Estimated by a model fitted to DFT

formula & theory & remark & ideal work of separation [J/m^2] \\
\hline
AuSn (10-11)/BaAl2Te4 (100) stack & ML-predicted r²SCAN+rVV10 & this method failed a lab check: work of separation & 0.45 \\
iridium oxide (100)/CaTi2O4 (021) stack & ML-predicted r²SCAN+rVV10 & - & 4.99 \\
distrontium silicide (001)/lanthanum oxysulfide (01-11) stack & ML-predicted r²SCAN+rVV10 & - & 0.66 \\
NdCd (100)/holmium monotelluride (100) stack & ML-predicted r²SCAN+rVV10 & - & 1.26 \\
Ir3Si (101)/nickel diantimonide (101) stack & ML-predicted r²SCAN+rVV10 & - & 2.45 \\
SrSn (001)/gadolinium indate (10-10) stack & ML-predicted r²SCAN+rVV10 & this method failed a lab check: work of separation & 1.1 \\
TiRu (110)/TbNiSb (110) stack & ML-predicted r²SCAN+rVV10 & this method failed a lab check: work of separation & 3.46 \\
yttrium monosilicide (010)/magnesium silicide (110) stack & ML-predicted r²SCAN+rVV10 & this method failed a lab check: work of separation & 1.73 \\
Im-3m Nb(110) on Fddd RuGa2(001) & ML-predicted r²SCAN+rVV10 & this method failed a lab check: work of separation & 4.17 \\
palladium silicide (0001)/chromium antimonide (0001) stack & ML-predicted r²SCAN+rVV10 & - & 2.44 \\
tin selenide (010) [Cmcm]/SrAs (10-10) stack & ML-predicted r²SCAN+rVV10 & - & 0.86 \\
lutetium pyrosilicate (010)/RuGa2 (010) stack & ML-predicted r²SCAN+rVV10 & - & 1.11 \\